Estimated by a model fitted to DFT

## Cr3C(011) (Pnma)/HZO(001) (P2_1) [ferroelectric hafnia (100)]
ML-predicted r2SCAN+rVV10 results
remark: this method failed a lab check: work of separation
ideal work of separation: 2.76 J m⁻²

## palladium diarsenide (100) (Pa-3)/lithium bromide (100) (Fm-3m)
ML-predicted r2SCAN+rVV10 results
remark: this method failed a lab check: work of separation
ideal work of separation: 0.3 J m⁻²

## InSiTe3(0001) (P-31m)/thallium hexachloroplatinate (111) (Fm-3m)
ML-predicted r2SCAN+rVV10 results
ideal work of separation: 0.32 J m⁻²

## P63/mmc Tm(0001) on R-3m Pt2Te3(0001)
ML-predicted r2SCAN+rVV10 results
ideal work of separation: 2.34 J m⁻²

## ErMg(110) (Pm-3m)/copper(100) (Fm-3m)
ML-predicted r2SCAN+rVV10 results
ideal work of separation: 2.95 J m⁻²

## YbHg(111) (Pm-3m)/scandium monosulfide (100) (Fm-3m)
ML-predicted r2SCAN+rVV10 results
ideal work of separation: 1.08 J m⁻²

## antimony(0001)/olivine-structured beryllium aluminate (101) stack
ML-predicted r2SCAN+rVV10 results
remark: this method failed a lab check: a work of adhesion's change between two substrates
ideal work of separation: 0.39 J m⁻²

## Zr3Al3C5(0001) (P6_3/mmc)/barium germanate (001) (P2_12_12_1)
ML-predicted r2SCAN+rVV10 results
remark: this method failed a lab check: work of separation
ideal work of separation: 1.37 J m⁻²

## silver subfluoride (01-11) (P-3m1)/magnesium titanate (10-14) (R-3)
ML-predicted r2SCAN+rVV10 results
remark: this method failed a lab check: work of separation
ideal work of separation: 1.12 J m⁻²

## barium tungstate (001) (I4_1/a)/rubidium oxide (111) (Fm-3m)
ML-predicted r2SCAN+rVV10 results
ideal work of separation: 0.39 J m⁻²

## tungsten monoboride (112) (I4_1/amd)/MgPd(110) (Pm-3m)
ML-predicted r2SCAN+rVV10 results
ideal work of separation: 2.83 J m⁻²

## TaRu(101) (P4/mmm)/nickel(100) (Fm-3m)
ML-predicted r2SCAN+rVV10 results
ideal work of separation: 4.92 J m⁻²